rhombohedral Zn₆Ca₆Sr₁₂As₂N in R3̄m, #166; ML-r²SCAN; ħω_p 1.6 eV
orthorhombic Au₂Ga₅Zn₅Zr₈ in Imm2, #44; ML-r²SCAN; ħω_p 2.3 eV